Machine-learning estimates, not calculations

Formula & Theory & Remark & Work of separation [J/m²] \\
\hline
Zr2Se(010) on top of Sr3GaN3(0001) & surrogate r²SCAN+rVV10 & this method failed a lab check: work of separation & 2.07 \\
LaMg3(100) on top of GaAs(110) & surrogate r²SCAN+rVV10 & this method failed a lab check: work of separation & 1.74 \\